crystal; space group; system; theory; result
aluminum; Fm3̄m; single germanium impurity atom; ML-r²SCAN; solution energy E_sol (elemental solute reference) 0.68 eV
Bi2HoAlO6; P21/c; -; ML-r²SCAN; bulk modulus B 164 GPa